Crystal & Space group & Functional & Result \\
\hline
K1 O5 Rb1 Te1 Tl2 & P4$_2$/mnm & ML-r²SCAN & phonon free energy F$_{ph}$(200 K) 17.4 meV per atom \\
Bi4 Ca1 Cs2 Mg1 Mn2 & P4$_2$/mcm & ML-r²SCAN & spin-orbit-corrected cohesive energy E$_{coh}$ 2.34 eV per atom \\
Ba1 Ca2 Co2 In4 La4 Y2 & Pm & ML-r²SCAN & C66 26.6 GPa \\
Ag1 Cd5 & Pm$\bar{3}$n & ML-r²SCAN & D$_{calc}$ 8.70 g/cm³ \\